Machine-learning estimates, not calculations

A defect pair of a native oxygen interstitial and a sodium dopant on a hafnium site (Oᵢ–Na_Hf) in o-HfO₂ [Pca2₁] was studied in ML-predicted HSE, where its binding energy Eb (energy cost of separating the pair) for Na_Hf⁻ + Oᵢ⁰ → (Na_Hf–Oᵢ)⁻ equals 1.52 eV.
Bi on Si's site next to P on C's site in 4H-SiC [P63mc] was studied in ML-predicted HSE, where its binding energy Eb (energy cost of separating the pair) for Bi_Si⁺ + P_C⁺ → (Bi_Si–P_C)²⁺ equals -0.66 eV.